Machine-learning estimates for real and hypothetical materials:

When SnNb₇Mn₈Te₈ [P3̄m1] is calculated with ML-r2SCAN+rVV10, the longitudinal sound speed is 3.59 km/s. When LiKI₃ [P1] is calculated with ML-r2SCAN+U+rVV10, the longitudinal sound speed is 2.27 km/s. When CoSiSe₂F [P4/mmm] is calculated with ML-DFT (r2SCAN), the longitudinal sound speed is 5.08 km/s. We ran ML-DFT (r2SCAN) on RuPd₅S [P4/mmm] and found that its longitudinal sound speed is 4.85 km/s. When Mn(IO3)2 [P21] is calculated with ML-DFT (r2SCAN), the longitudinal sound speed is 3.45 km/s. We ran ML-DFT (r2SCAN) on Al₆Ba₉Si₁₃N₄O₃₈ [P1̄] and found that its longitudinal sound speed is 6.13 km/s. We ran ML-DFT (r2SCAN) on Ag4GaSi3 [Pm] and found that its longitudinal sound speed is 4.33 km/s. We ran ML-r2SCAN+rVV10 on Nb₃RbTe₃ [P6₃/m] and found that its longitudinal sound speed is 3.25 km/s. We ran ML-DFT (r2SCAN) on Ir₃HfLa [P6₃/mmc] and found that its longitudinal sound speed is 4.08 km/s. When VCu₆Te₂ [P6̄2m] is calculated with ML-DFT (r2SCAN), the longitudinal sound speed is 3.87 km/s. We ran ML-DFT (r2SCAN) on W₅V₄Nb [P4/mmm] and found that its longitudinal sound speed is 4.99 km/s. We ran ML-DFT (r2SCAN) on In₃MgSr₂ [Cm] and found that its longitudinal sound speed is 3.76 km/s.